Properties predicted by machine learning for materials that may not exist (not calculations):

crystal & space group & case & method & remark & result \\
\hline
triclinic BeCaOS$_{11}$V$_4$ & P$\bar{1}$ & - & ML-HSE06 hybrid DFT & - & estimated E$_g$ 1.20 eV \\
tetragonal Ca$_{15}$Cu$_9$Mg$_8$Rh & P4/mmm & - & ML-r2SCAN meta-GGA & - & Drude plasma frequency 3.89 eV \\
SrGdZr2Pt2 & Pnma & (001) surface & ML-r2SCAN meta-GGA & - & ΔE_H* (r2SCAN) -0.80 eV \\
FeSb/HfSiO$_4$ interface & - & - & ML-r2SCAN meta-GGA & a learned potential made the glass; this method failed a lab check & effective gate work function φ$_m$,eff 4.79 eV \\